All values below are estimates from a machine-learned model of what the named method would give, not calculations or measurements. Some random noise has been added.

Question: For Cu at an interstitial site next to a Si dopant on a P site (Cu_i–Si_P) in GaP, what is the binding energy (positive if they attract) (between neutral defects) in ML-predicted DFT-HSE06? Answer: 1.53 eV.
Note on Ti on Ga's site next to interstitial Cr in β-Ga2O3 (C2/m): binding energy Eb (neutral defects, energy cost of separating the pair) with ML-predicted DFT-HSE06 is about 0.3 eV.
System: a silicon substitutional on oxygen next to a zirconium interstitial in IGZO (InGaZnO4) (No. 10, ordered alloy phase); functional: ML-predicted DFT-HSE06; complex binding energy for neutral pair from neutral constituents (positive if bound): about 1.9 eV.
Using ML-predicted DFT-HSE06, we find that the binding energy (positive if they attract) (between neutral defects) for the complex formed by a substitutional Re impurity at the Ga site and a substitutional Ag impurity at the Ga site (Re_Ga–Ag_Ga) in zinc-blende GaSb (F-43m) is 0.58 eV.
Applied to vanadium on Al's site next to interstitial S in α-Al2O3 (R-3c), ML-predicted DFT-HSE06 gives the E_b (> 0 is attractive) for neutral pair from neutral constituents as 5.4 eV.
